# Values estimated by a neural network for possibly hypothetical materials

U₂Ti₂O₅Se₂ in P3, no. 143 / ML-DFT (r2SCAN) / highest plasma frequency: 0.63 eV
Ti₃Fe₂Zn in P4/mmm, no. 123 / ML-DFT (r2SCAN) / highest plasma frequency: 3.86 eV